| Crystal | Space group | System | Functional | Remark | Result |
|---|---|---|---|---|---|
| ScAgCs₂F₆ | Fm3̄m | - | ML-r²SCAN | - | effective hole mass 5.5 m₀ |
| Cu₃Fe | Fm3̄m | (110) slab | ML-r²SCAN | - | surface energy per unit area 1.81 J/m² |
| Pt₃Ba₈S₅ | P4/mmm | - | ML-r²SCAN | - | high-frequency relative permittivity 6.28 |
| P42/mnm RuO2(100) on Fm-3m Cu(100), fit 3 | - | - | ML-r2SCAN+rVV10 | this method failed a lab check | work per unit area to separate the interface into two free surfaces 1.91 J/m² |